Learned estimates of DFT results for real and hypothetical materials:

Q: What does ML-HSE06 give for TaNb2O7F [Cmmm]?
A: The predicted minimum direct band gap with spin-orbit coupling is 3.4 eV.

Q: What does ML-r2SCAN give for TiNb3Sn3C [P63/mmc]?
A: The B/G is 1.8.

Task: estimate the ML-r2SCAN shifted to the HSE06 gap result for Tl2BeO2 (thallium beryllium oxide) [P2_1/c, #14].
Answer: Abbe number V_d 7

Q: What does ML-r2SCAN+rVV10 give for KLi2AcSb2 (potassium lithium actinium antimonide) [P-3m1, #164]?
A: The universal anisotropy is 0.7.

Task: estimate the ML-r2SCAN result for intermetallic La3Au2Sn4 [C2/m, #12].
Answer: imaginary dielectric function ε_2 (interband only) at 3 eV 14

Task: estimate the ML-HSE06 result for ZrMg2Si4O12 [P2_1/m, #11].
Answer: electronic polarisability 20 Å³ per formula unit

Task: estimate the ML-r2SCAN result for Ca2Pd4Ga3Si (calcium palladium gallium silicide) [P-4m2, #115].
Answer: bulk modulus 99 GPa

Task: estimate the ML-r2SCAN+rVV10 result for intermetallic Sr2InBi2 [Cmc2_1, #36].
Answer: imaginary dielectric function ε_2 (interband only) at 1.25 eV 6